## Ca solute in Al at 400 K
ML-r2SCAN results
Gibbs free energy of grain boundary segregation: -1.14 eV

## Co solute in Mo at 800 K
ML-r2SCAN results
Gibbs free energy of grain boundary segregation: -1.03 eV

## S solute in Ni at 900 K
ML-r2SCAN results
Gibbs free energy of grain boundary segregation: -1.19 eV

## Ta solute in W at 750 K
ML-r2SCAN results
Gibbs free energy of grain boundary segregation: -0.20 eV

## La in hcp Co at 450 K
ML-r2SCAN results
Gibbs free energy of grain boundary segregation: -1.81 eV

## Tl solute in Ti at 550 K
ML-r2SCAN results
Gibbs free energy of grain boundary segregation: -0.34 eV

## Ga solute in Pd at 450 K
ML-r2SCAN results
Gibbs free energy of grain boundary segregation: -0.26 eV

## Sr in Ti at 450 K
ML-r2SCAN results
Gibbs free energy of grain boundary segregation: -0.51 eV

## C solute in Ni at 500 K
ML-r2SCAN results
Gibbs free energy of grain boundary segregation: -0.82 eV

## Cr solute in Ta at 800 K
ML-r2SCAN results
Gibbs free energy of grain boundary segregation: -0.61 eV

## Se in Al at 800 K
ML-r2SCAN results
Gibbs free energy of grain boundary segregation: -0.87 eV

## Br solute in Rh at 600 K
ML-r2SCAN results
Gibbs free energy of grain boundary segregation: -1.40 eV

## Br in Cu at 500 K
ML-r2SCAN results
Gibbs free energy of grain boundary segregation: -1.15 eV

## Au solute in Al at 400 K
ML-r2SCAN results
Gibbs free energy of grain boundary segregation: -0.47 eV

## Tl solute in Cu at 700 K
ML-r2SCAN results
Gibbs free energy of grain boundary segregation: -0.73 eV

## Cd solute in Ni at 800 K
ML-r2SCAN results
Gibbs free energy of grain boundary segregation: -0.72 eV

## H in Mo at 800 K
ML-r2SCAN results
Gibbs free energy of grain boundary segregation: -0.81 eV

## Se in hcp Co at 850 K
ML-r2SCAN results
Gibbs free energy of grain boundary segregation: -0.69 eV

## Nb in Pt at 700 K
ML-r2SCAN results
Gibbs free energy of grain boundary segregation: -0.06 eV

## In in Ir at 900 K
ML-r2SCAN results
Gibbs free energy of grain boundary segregation: -0.77 eV

## Be in Ir at 550 K
ML-r2SCAN results
Gibbs free energy of grain boundary segregation: -0.68 eV

## Si solute in hcp Co at 500 K
ML-r2SCAN results
Gibbs free energy of grain boundary segregation: -0.27 eV

## Hg solute in Pt at 650 K
ML-r2SCAN results
Gibbs free energy of grain boundary segregation: -0.33 eV

## Ir solute in Ni at 550 K
ML-r2SCAN results
Gibbs free energy of grain boundary segregation: -0.21 eV

## I solute in Pt at 550 K
ML-r2SCAN results
Gibbs free energy of grain boundary segregation: -1.04 eV

## B solute in Al at 450 K
ML-r2SCAN results
Gibbs free energy of grain boundary segregation: -0.86 eV

## Y solute in Ag at 500 K
ML-r2SCAN results
Gibbs free energy of grain boundary segregation: -0.43 eV

## Si in hcp Co at 600 K
ML-r2SCAN results
Gibbs free energy of grain boundary segregation: -0.26 eV

## In solute in Au at 600 K
ML-r2SCAN results
Gibbs free energy of grain boundary segregation: -0.25 eV

## Y solute in Pt at 750 K
ML-r2SCAN results
Gibbs free energy of grain boundary segregation: -0.69 eV

## Ca solute in Al at 450 K
ML-r2SCAN results
Gibbs free energy of grain boundary segregation: -1.12 eV

## Br solute in Ag at 900 K
ML-r2SCAN results
Gibbs free energy of grain boundary segregation: -0.49 eV